Machine-learning estimates, not calculations

formula  functional  remark  result
ScPt(111)/SnO2(100)  ML-estimated r2SCAN+rVV10  this method failed a lab check: work of separation  work of separation per unit area 2.68 J/m^2
Fe(110)/NdS2(100)  ML-estimated r2SCAN+rVV10  this method failed a lab check: work of separation  work of separation per unit area 1.92 J/m^2
Li2S(110)/Sr2Ta2O7(010)  ML-estimated r2SCAN+rVV10  -  work of separation per unit area 1.06 J/m^2
Rh(001)–calcite-type MgCO3(10−14) interface  ML-estimated r2SCAN+rVV10  this method failed a lab check: a work of adhesion's change between two substrates  interface separation energy 0.71 J/m^2
P21/m ZrTe3(001) on I4mm Pb2ZrTiO6(100) [perovskite (110)]  ML-estimated r2SCAN+rVV10  this method failed a lab check: work of separation  work of separation per unit area 0.44 J/m^2
Ibam Ba2ZnAs2(010) on P213 RuSi(100)  ML-estimated r2SCAN+rVV10  -  work of separation per unit area 1.89 J/m^2
Fm-3m Ag(100) on I4/mmm Mn3Ga(001)  ML-estimated r2SCAN+rVV10  -  work of separation per unit area 2.59 J/m^2
Cmce Ga(001) on Pnnm OsP2(010)  ML-estimated r2SCAN+rVV10  this method failed a lab check: work of separation  work of separation per unit area 1.77 J/m^2
HfGe2(010)/La2O2S(01-11)  ML-estimated r2SCAN+rVV10  this method failed a lab check: work of separation  work of separation per unit area 0.99 J/m^2
HfH2(101)/Cu3Al(001)  ML-estimated r2SCAN+rVV10  -  work of separation per unit area 2.46 J/m^2
TaN(10-10) [P-6m2]/TiAl(001)  ML-estimated r2SCAN+rVV10  -  work of separation per unit area 5.41 J/m^2
Mo5Ge3(101)/K2SO4(100)  ML-estimated r2SCAN+rVV10  this method failed a lab check: work of separation  work of separation per unit area 0.48 J/m^2
Nb2B3(010)/PtIn2(111)  ML-estimated r2SCAN+rVV10  -  work of separation per unit area 2.61 J/m^2
ThIr5(0001)/Rh(111)  ML-estimated r2SCAN+rVV10  -  work of separation per unit area 5.04 J/m^2
Hf(10-11)/FeRh(100)  ML-estimated r2SCAN+rVV10  -  work of separation per unit area 4.41 J/m^2
CuGaO2(01-12)/TiPtSn(100)  ML-estimated r2SCAN+rVV10  -  work of separation per unit area 1.47 J/m^2